{"formula": "PdSn4 on 3C-SiC(001)", "xc": "ML-r2SCAN meta-GGA", "interfacial energy γ [J/m2]": 1.46}
{"formula": "HfNi2Ga/BeTe(110)", "xc": "ML-r2SCAN meta-GGA", "interfacial energy γ [J/m2]": 0.58}
{"formula": "Ir/6H-SiC(0001)", "xc": "ML-r2SCAN meta-GGA", "interfacial energy γ [J/m2]": 0.13}
{"formula": "VRh on AlGaSb2(001)", "xc": "ML-r2SCAN meta-GGA", "interfacial energy γ [J/m2]": 0.19}
{"formula": "V2AlC on GaAs(001)", "xc": "ML-r2SCAN meta-GGA", "interfacial energy γ [J/m2]": 0.81}
{"formula": "CoSn2/AlAs(001)", "xc": "ML-r2SCAN meta-GGA", "interfacial energy γ [J/m2]": 0.77}
{"formula": "ZrPt3/ZnO(0001)", "xc": "ML-r2SCAN meta-GGA", "interfacial energy γ [J/m2]": 0.20}
{"formula": "NiB/β-Ga2O3(010)", "xc": "ML-r2SCAN meta-GGA", "interfacial energy γ [J/m2]": 1.35}